Calculated results with some random noise added

When C occupying one O site with Ti substituting for Al as its nearest neighbour in α-Al2O3 is calculated with approximate HSE06, the +3/+1 charge-state transition energy above the VBM is 2.59 eV.